Predictions of a model fitted to DFT for known or invented materials (not calculations):

With an ML model of a dielectric-dependent hybrid+SOC, we obtain for the BiInO3/Ba0.5Sr0.5ZrO3 heterojunction (substrate: Ba0.5Sr0.5ZrO3(001)) (remark: this method failed a lab check) a valence band offset of BiInO3 with respect to Ba0.5Sr0.5ZrO3 of 1.05 eV.

Calculations on Y0.5Bi0.5Al0.75Sc0.25O3/La0.5Bi0.5In0.5Y0.5O3 on La0.5Bi0.5In0.5Y0.5O3(001) with an ML model of a dielectric-dependent hybrid+SOC (remark: this method failed a lab check) yield a valence band offset of Y0.5Bi0.5Al0.75Sc0.25O3 with respect to La0.5Bi0.5In0.5Y0.5O3 of -0.05 eV.

Calculations on the La0.5Bi0.5Ga0.5In0.5O3/AgTaO3 heterojunction (substrate: KTaO3(001)) with an ML model of a dielectric-dependent hybrid+SOC (remark: this method failed a lab check) yield a valence band offset of La0.5Bi0.5Ga0.5In0.5O3 with respect to AgTaO3 of 0.15 eV.

With an ML model of a dielectric-dependent hybrid+SOC, we obtain for the Sr0.5Pb0.5SnO3/NaTa0.5Sb0.5O3 heterojunction (substrate: BaSnO3(001)) (remark: this method failed a lab check) a valence band offset of Sr0.5Pb0.5SnO3 with respect to NaTa0.5Sb0.5O3 of 0.67 eV.

With an ML model of a dielectric-dependent hybrid+SOC, we obtain for the SrSnO3/Ba0.5Pb0.5TiO3 heterojunction (substrate: LaScO3(001)) (remark: this method failed a lab check) a valence band offset of SrSnO3 with respect to Ba0.5Pb0.5TiO3 of -1.44 eV.

With an ML model of a dielectric-dependent hybrid+SOC, we obtain for the Sr0.5Ca0.5SnO3/PbTiO3 heterojunction (substrate: SrTiO3(001)) (remark: this method failed a lab check) a valence band offset of Sr0.5Ca0.5SnO3 with respect to PbTiO3 of -1.91 eV.

Calculations on the Ba0.5Pb0.5TiO3/SrZr0.75Ti0.25O3 heterojunction (substrate: KNbO3(001)) with an ML model of a dielectric-dependent hybrid+SOC (remark: this method failed a lab check) yield a valence band offset of Ba0.5Pb0.5TiO3 with respect to SrZr0.75Ti0.25O3 of 1.19 eV.

Calculations on KTaO3/LaAl0.75Y0.25O3 on KTaO3(001) with an ML model of a dielectric-dependent hybrid+SOC (remark: this method failed a lab check) yield a valence band offset of KTaO3 with respect to LaAl0.75Y0.25O3 of -0.12 eV.

Calculations on BaZr0.75Ti0.25O3/Ba0.5Ca0.5SnO3 on KTaO3(001) with an ML model of a dielectric-dependent hybrid+SOC (remark: this method failed a lab check) yield a valence band offset of BaZr0.75Ti0.25O3 with respect to Ba0.5Ca0.5SnO3 of 0.49 eV.

With an ML model of a dielectric-dependent hybrid+SOC, we obtain for the KTa0.25Nb0.75O3/SrHfO3 heterojunction (substrate: PbHfO3(001)) (remark: this method failed a lab check) a valence band offset of KTa0.25Nb0.75O3 with respect to SrHfO3 of 0.71 eV.

With an ML model of a dielectric-dependent hybrid+SOC, we obtain for Sr0.5Ca0.5SnO3/K0.5Ag0.5NbO3 on LaInO3(001) (remark: this method failed a lab check) a valence band offset of Sr0.5Ca0.5SnO3 with respect to K0.5Ag0.5NbO3 of -0.96 eV.

With an ML model of a dielectric-dependent hybrid+SOC, we obtain for the β-Sc2O3/β-AlIn0.25Ga0.75O3 heterojunction (substrate: β-In0.5Ga1.5O3(001)) (remark: this method failed a lab check) a valence band offset of β-Sc2O3 with respect to β-AlIn0.25Ga0.75O3 of 0.14 eV.

Calculations on β-Al1.25In0.25Ga0.5O3/β-Al1.5In0.25Ga0.25O3 on β-Ga2O3(−201) with an ML model of a dielectric-dependent hybrid+SOC (remark: this method failed a lab check) yield a valence band offset of β-Al1.25In0.25Ga0.5O3 with respect to β-Al1.5In0.25Ga0.25O3 of 0.06 eV.

With an ML model of a dielectric-dependent hybrid+SOC, we obtain for the LaAlO3/KTaO3 heterojunction (substrate: SrSn0.75Ti0.25O3(001)) (remark: this method failed a lab check) a valence band offset of LaAlO3 with respect to KTaO3 of 0.17 eV.

Calculations on the β-Al1.25Ga0.75O3/β-Al0.75Ga1.25O3 heterojunction (substrate: β-Al1.25In0.5Ga0.25O3(010)) with an ML model of a dielectric-dependent hybrid+SOC (remark: this method failed a lab check) yield a valence band offset of β-Al1.25Ga0.75O3 with respect to β-Al0.75Ga1.25O3 of -0.10 eV.

With an ML model of a dielectric-dependent hybrid+SOC, we obtain for the β-AlGaO3/β-Al0.75Ga1.25O3 heterojunction (substrate: β-Al0.75Ga1.25O3(−201)) (remark: this method failed a lab check) a valence band offset of β-AlGaO3 with respect to β-Al0.75Ga1.25O3 of -0.08 eV.

Calculations on the LaScO3/BaSnO3 heterojunction (substrate: BaTiO3(001)) with an ML model of a dielectric-dependent hybrid+SOC (remark: this method failed a lab check) yield a valence band offset of LaScO3 with respect to BaSnO3 of 0.67 eV.

Calculations on the β-In0.25Ga1.75O3/β-Al1.5Ga0.5O3 heterojunction (substrate: β-Al1.25Ga0.75O3(001)) with an ML model of a dielectric-dependent hybrid+SOC (remark: this method failed a lab check) yield a valence band offset of β-In0.25Ga1.75O3 with respect to β-Al1.5Ga0.5O3 of 0.37 eV.

With an ML model of a dielectric-dependent hybrid+SOC, we obtain for the CaTiO3/CaZr0.5Ti0.5O3 heterojunction (substrate: KTa0.75Sb0.25O3(001)) (remark: this method failed a lab check) a valence band offset of CaTiO3 with respect to CaZr0.5Ti0.5O3 of 0.40 eV.

With an ML model of a dielectric-dependent hybrid+SOC, we obtain for the NaNbO3/Ba0.5Pb0.5TiO3 heterojunction (substrate: LaScO3(001)) (remark: this method failed a lab check) a valence band offset of NaNbO3 with respect to Ba0.5Pb0.5TiO3 of -0.53 eV.

With an ML model of a dielectric-dependent hybrid+SOC, we obtain for the Ba0.5Sr0.5ZrO3/Ba0.5Sr0.5HfO3 heterojunction (substrate: Ba0.5Ca0.5HfO3(001)) (remark: this method failed a lab check) a valence band offset of Ba0.5Sr0.5ZrO3 with respect to Ba0.5Sr0.5HfO3 of 0.02 eV.

Calculations on the β-Al0.25In0.5Ga1.25O3/β-In0.25Ga1.75O3 heterojunction (substrate: β-Ga2O3(−201)) with an ML model of a dielectric-dependent hybrid+SOC (remark: this method failed a lab check) yield a valence band offset of β-Al0.25In0.5Ga1.25O3 with respect to β-In0.25Ga1.75O3 of 0.23 eV.

With an ML model of a dielectric-dependent hybrid+SOC, we obtain for KNbO3/CaHf0.75Ti0.25O3 on K0.5Ag0.5NbO3(001) (remark: this method failed a lab check) a valence band offset of KNbO3 with respect to CaHf0.75Ti0.25O3 of 0.30 eV.

With an ML model of a dielectric-dependent hybrid+SOC, we obtain for the SrTi0.75Ge0.25O3/SrTiO3 heterojunction (substrate: NdScO3(001)) (remark: this method failed a lab check) a valence band offset of SrTi0.75Ge0.25O3 with respect to SrTiO3 of -0.06 eV.

Calculations on the BaSn0.5Ge0.5O3/Sr0.5Pb0.5Hf0.5Ti0.5O3 heterojunction (substrate: BaSn0.5Ge0.5O3(001)) with an ML model of a dielectric-dependent hybrid+SOC (remark: this method failed a lab check) yield a valence band offset of BaSn0.5Ge0.5O3 with respect to Sr0.5Pb0.5Hf0.5Ti0.5O3 of -1.13 eV.

With an ML model of a dielectric-dependent hybrid+SOC, we obtain for the PbTi0.25Ge0.75O3/NaTa0.5Sb0.5O3 heterojunction (substrate: LaGa0.25In0.75O3(001)) (remark: this method failed a lab check) a valence band offset of PbTi0.25Ge0.75O3 with respect to NaTa0.5Sb0.5O3 of 1.15 eV.

Calculations on β-Al1.25In0.5Ga0.25O3/β-Al0.75In0.25GaO3 on β-Ga2O3(010) with an ML model of a dielectric-dependent hybrid+SOC (remark: this method failed a lab check) yield a valence band offset of β-Al1.25In0.5Ga0.25O3 with respect to β-Al0.75In0.25GaO3 of -0.16 eV.

Calculations on the β-AlGaO3/β-Al1.5In0.25Ga0.25O3 heterojunction (substrate: β-Al0.5In0.25Ga1.25O3(−201)) with an ML model of a dielectric-dependent hybrid+SOC (remark: this method failed a lab check) yield a valence band offset of β-AlGaO3 with respect to β-Al1.5In0.25Ga0.25O3 of 0.03 eV.

With an ML model of a dielectric-dependent hybrid+SOC, we obtain for the SrGe0.25Sn0.75O3/YLuO3 heterojunction (substrate: SrTiO3(001)) (remark: this method failed a lab check) a valence band offset of SrGe0.25Sn0.75O3 with respect to YLuO3 of -1.15 eV.

Calculations on the KTaO3/PbZrO3 heterojunction (substrate: SrTiO3(001)) with an ML model of a dielectric-dependent hybrid+SOC (remark: this method failed a lab check) yield a valence band offset of KTaO3 with respect to PbZrO3 of -1.13 eV.

Calculations on the NaTaO3/K0.5Ag0.5NbO3 heterojunction (substrate: K0.5Ag0.5SbO3(001)) with an ML model of a dielectric-dependent hybrid+SOC (remark: this method failed a lab check) yield a valence band offset of NaTaO3 with respect to K0.5Ag0.5NbO3 of -0.58 eV.

Calculations on the β-Al0.5In0.25Ga1.25O3/β-Al0.5Ga1.5O3 heterojunction (substrate: β-AlGaO3(001)) with an ML model of a dielectric-dependent hybrid+SOC (remark: this method failed a lab check) yield a valence band offset of β-Al0.5In0.25Ga1.25O3 with respect to β-Al0.5Ga1.5O3 of 0.11 eV.